# Estimates from a network trained on simulations (not calculations)

ML-r2SCAN+SOC run on Ca₂BiInSe₅ (calcium bismuth indium selenide) in Cmc2₁, #36 finished: magnitude of the valence-band spin splitting = 22.45 meV
ML-r2SCAN+SOC run on Cs₆SrZnCl₁₀ (cesium strontium zinc chloride) in P312, #149 finished: magnitude of the valence-band spin splitting = 0.56 meV